Properties predicted by machine learning for materials that may not exist (not simulated directly):

Calculations on K₂AsErS₄ (P3m1) with ML-r2SCAN yield an average electron effective mass of 0.52 m0.
Calculations on strontium iodate (P2₁) with ML-r2SCAN+rVV10, without spin-orbit coupling, over all directions yield an average electron effective mass of 2.37 m0.
Calculations on Zn₂SnPa₂O₈ (C2/c) with ML-r2SCAN yield an average electron effective mass of 13.4 m0.
With ML-r2SCAN+U, we obtain for Mg₂UNpO₆ (P1̄) an average electron effective mass of 4.2 m0.